Surrogate-model predictions.

monoclinic ordered Hf1.5Zr0.5N (space group C2/m), (31-1) slab by ML-r2SCAN -> work function 3.53 eV
Ti15NbC7N9 (space group Cmcm), (010) surface by ML-r2SCAN -> work function 3.15 eV
Pd2Cu2As (space group C2/c), (111) surface by ML-r2SCAN -> work function 4.69 eV
tetragonal Zn4Sn2Te5 (space group I4_1/amd), (001) slab by ML-r2SCAN+rVV10 -> work function 4.36 eV